Rough figures, taken from calculations and perturbed at random

## monoclinic hafnium oxide, Sn–Cu complex (Sn_{Hf}–Cu_{i})
approximate HSE06 results
association energy (neutral defects, positive means attraction): 0.56 eV

## alpha-quartz silica in P3221, F–F complex (F_{O}–F_{i})
approximate HSE06 results
remark: F_i(+1) can rearrange into a lower defect; F_i can rearrange into a lower defect
association energy (p-type limit, E_F = E_v, positive means attraction): 0.47 eV

## wurtzite gallium nitride, P–vacancy complex (P_{N}–V_{N})
approximate HSE06 results
association energy ((P_{N}-V_{N})^• formed from P_{N}^× + V_{N}^•, positive means attraction): 0.45 eV